{"formula": "AgTi₂(VO₄)₃", "sg": "R-3c", "xc": "ML-r²SCAN", "C13 [GPa]": 72}
{"formula": "MnZn3In6Pt2", "sg": "R-3m", "xc": "ML-r²SCAN", "C13 [GPa]": 51}
{"formula": "Sc9Mn2Ir5Pd2", "sg": "P4/mmm", "xc": "ML-r²SCAN", "C13 [GPa]": 103}
{"formula": "Sc₂TiP₂", "sg": "C2/m", "xc": "ML-r²SCAN", "C13 [GPa]": 57}
{"formula": "ThIrSn", "sg": "P-62m", "xc": "ML-r²SCAN", "C13 [GPa]": 114}
{"formula": "La4CoIn3", "sg": "R3m", "xc": "ML-r²SCAN", "C13 [GPa]": 31}
{"formula": "HfO", "sg": "I4₁md", "xc": "ML-r²SCAN", "C13 [GPa]": 131}
{"formula": "HoIrO₄", "sg": "P2₁/c", "xc": "ML-r²SCAN", "C13 [GPa]": 125}